At the ML-r²SCAN level, Y2Se (P63/mmc) shows a direction-averaged coefficient of linear thermal expansion (CLTE) at 300 K of 11 ppm/K.
At the ML-r2SCAN+rVV10 with HSE06 band edges level, ML PtSe₂ contacted by CoSi₂(110) (remark: this method failed a lab check) shows a Schottky barrier height for electrons of 1.0 eV.